A fitted model's guesses for possibly hypothetical materials (not first-principles results)

ML-DFT (r2SCAN) gives PdPt4Ni (space group R3) a formation energy of -0.04 eV per atom.

ML-DFT (r2SCAN) gives RbAg5Ni6Sn6 (space group P2_1/m) a formation energy of -0.08 eV per atom.

ML-DFT (r2SCAN) gives Y2IrPSb4 (space group P2_1/m) a formation energy of -0.78 eV per atom.

ML-DFT (r2SCAN) gives Cs2Ba3Sr3GaFe6 (space group P4mm) a formation energy of 0.18 eV per atom.